# Predictions of a model fitted to DFT

Within ML-HSE06+D3, HgMo$_{2}$Te$_{4}$ (R$\bar{3}$m) is found to have a predicted band gap of 1.1 eV.

RbNa$_{2}$LiAl$_{4}$Te$_{8}$ (I$\bar{4}$m2) was studied in ML-HSE06 hybrid DFT, where its predicted band gap equals 2.2 eV.

CsLiCo$_{2}$Cu$_{2}$Cl$_{6}$F$_{6}$ (P$\bar{1}$) was studied in ML-HSE06 hybrid DFT, where its predicted band gap equals 2.2 eV.

Within ML-DD-r2SCANH with spin-orbit coupling, SrLaO(OH)Se (R$\bar{3}$m) is found to have a predicted band gap of 4.2 eV.

Within ML-HSE06 hybrid DFT, ordered MgSe$_{0.6}$S$_{0.4}$ (R$\bar{3}$m) is found to have a predicted band gap of 3.0 eV.

Ce$_{3}$AlNi$_{3}$O$_{8}$ (P2$_{1}$/m) was studied in ML-HSE06 hybrid DFT, where its predicted band gap equals 0.5 eV.

Within ML-HSE06 hybrid DFT, K6RbMg2Cd18BiTe22 (P-1) is found to have a predicted band gap of 1.6 eV.

tetragonal PbBi$_{2}$Nb$_{2}$O$_{9}$ was studied in ML-DD-r2SCANH with spin-orbit coupling, where its predicted band gap equals 2.7 eV.

Within ML-HSE06 hybrid DFT, BaSrMn$_{2}$Po$_{2}$S$_{2}$ (P3) is found to have a predicted band gap of 2.2 eV.

Within ML-HSE06 hybrid DFT, Cu3Ta7O19 (P21/m) is found to have a predicted band gap of 2.5 eV.

Within ML-HSE06 hybrid DFT, LiGeSbTe$_{3}$ (P3m1) is found to have a predicted band gap of 1.1 eV.

Within ML-HSE06 hybrid DFT, Sr4Bi3F17 (R-3) is found to have a predicted band gap of 6.5 eV.

KZn4As3 (I-4m2, tetragonal) was studied in ML-HSE06 hybrid DFT, where its predicted band gap equals 0.8 eV.

MnScF5 (C2/c) was studied in ML-HSE06 hybrid DFT, where its predicted band gap equals 5.7 eV.

LaGdCu$_{2}$O$_{2}$S$_{2}$ (P4mm) was studied in ML-HSE06 hybrid DFT, where its predicted band gap equals 2.7 eV.

Within ML-HSE06+D3, AgPbBr$_{3}$ (Cmc2$_{1}$) is found to have a predicted band gap of 3.3 eV.

Within ML-HSE06 hybrid DFT, CaAgSeI (R$\bar{3}$m) is found to have a predicted band gap of 2.6 eV.

TiH$_{6}$C$_{3}$Se$_{2}$O$_{3}$ (P2$_{1}$2$_{1}$2$_{1}$) was studied in ML-evGW0, where its predicted band gap equals 4.1 eV.

LaTe$_{3}$ (Cmcm) was studied in ML-HSE06 hybrid DFT, where its predicted band gap equals 0.0 eV.

LaCr$_{3}$(BrO$_{3}$)$_{4}$ (R32) was studied in ML-HSE06 hybrid DFT, where its predicted band gap equals 0.8 eV.

TlCeS2 (R-3m) was studied in ML-DD-RSH-CAM with spin-orbit coupling, where its predicted band gap equals 3.1 eV.

Within ML-HSE06 hybrid DFT, Ba4TiO6 (R-3c) is found to have a predicted band gap of 4.1 eV.

Y$_{4}$PtS$_{2}$ (Cmcm) was studied in ML-HSE06 hybrid DFT, where its predicted band gap equals 0.0 eV.

Within ML-HSE06 hybrid DFT, BaZn$_{3}$S$_{4}$ (P$\bar{3}$) is found to have a predicted band gap of 3.0 eV.

Within ML-HSE06 hybrid DFT, SrGaGeN$_{3}$ (P2$_{1}$) is found to have a predicted band gap of 3.6 eV.

Within ML-HSE06 hybrid DFT, Cu3CdNi4Ta16O48 (C2) is found to have a predicted band gap of 3.3 eV.

Within ML-HSE06 hybrid DFT, Sr$_{2}$SnTeSe$_{5}$ (Cmc2$_{1}$) is found to have a predicted band gap of 0.0 eV.

RbInPtF$_{6}$ (P312) was studied in ML-HSE06 hybrid DFT, where its predicted band gap equals 4.4 eV.

MgSi$_{2}$B$_{2}$O$_{8}$ (Cc) was studied in ML-HSE06 hybrid DFT, where its predicted band gap equals 7.6 eV.

Within ML-HSE06 hybrid DFT, Rb$_{2}$RhPo$_{3}$O$_{12}$ (R$\bar{3}$m) is found to have a predicted band gap of 0.5 eV.

CdNiGe (I4/mmm) was studied in ML-HSE06 hybrid DFT, where its predicted band gap equals 0.0 eV.

Within ML-HSE06 hybrid DFT, KScP$_{4}$O$_{12}$ (C2/c) is found to have a predicted band gap of 7.3 eV.